Properties predicted by machine learning (not calculations):

According to ML-r²SCAN+rVV10, Ta–Al–O glass (17.8 at.% Ta, 15.1 at.% Al and 67.1 at.% O) (remark: a learned potential made the glass) has a formation energy relative to the pure elements of -3.09 eV/atom. At the ML-r²SCAN+rVV10 level, Hf–Al–Sr–O glass (21.2 at.% Hf, 8.6 at.% Al, 7.4 at.% Sr and 62.8 at.% O) (remark: a learned potential made the glass) shows a formation energy relative to the pure elements of -3.57 eV/atom. At the ML-r²SCAN+rVV10 level, Al–Mg–Hf–Nb–O glass (22.1 at.% Al, 14.6 at.% Mg, 3.8 at.% Hf, 1.2 at.% Nb and 58.3 at.% O) (remark: a learned potential made the glass) shows a formation energy relative to the pure elements of -3.19 eV/atom. According to ML-r²SCAN+rVV10, GeSbSe glass (atomic ratio Ge:Sb:Se = 10:51:39) (remark: a learned potential made the glass) has a formation energy relative to the pure elements of -0.06 eV/atom. According to ML-r²SCAN+rVV10, Ge–Zn–In–Mg–O glass (14.9 at.% Ge, 12.5 at.% Zn, 8.5 at.% In, 4.4 at.% Mg and 59.6 at.% O) (remark: a learned potential made the glass) has a formation energy relative to the pure elements of -1.83 eV/atom. According to ML-r²SCAN+rVV10, Zr–La–O–N glass (33.2 at.% Zr, 5 at.% La, 37.7 at.% O and 24.1 at.% N) (remark: a learned potential made the glass) has a formation energy relative to the pure elements of -2.86 eV/atom. According to ML-r²SCAN+rVV10, P–Hf–Mg–O–N glass (17.9 at.% P, 11.3 at.% Hf, 4 at.% Mg, 58.2 at.% O and 8.7 at.% N) (remark: a learned potential made the glass) has a formation energy relative to the pure elements of -2.75 eV/atom. At the ML-r²SCAN+rVV10 level, PTeSe glass (atomic ratio P:Te:Se = 15:27:58) (remark: a learned potential made the glass) shows a formation energy relative to the pure elements of 0.06 eV/atom. At the ML-r²SCAN+rVV10 level, Hf–Si–O glass (32.3 at.% Hf, 1 at.% Si and 66.7 at.% O) (remark: a learned potential made the glass) shows a formation energy relative to the pure elements of -3.71 eV/atom. According to ML-r²SCAN+rVV10, GeSbSe glass (atomic ratio Ge:Sb:Se = 37:14:49) (remark: a learned potential made the glass) has a formation energy relative to the pure elements of -0.11 eV/atom. At the ML-r²SCAN+rVV10 level, amorphous barium-indium-antimony-sulfur (31 at.% Ba, 25 at.% In, 27 at.% Sb and 17 at.% S) (remark: a learned potential made the glass) shows a formation energy relative to the pure elements of -0.90 eV/atom. According to ML-r²SCAN+rVV10, Hf–Sr–Al–Zr–O glass (15.9 at.% Hf, 11 at.% Sr, 5.3 at.% Al, 5.7 at.% Zr and 62.1 at.% O) (remark: a learned potential made the glass) has a formation energy relative to the pure elements of -3.56 eV/atom.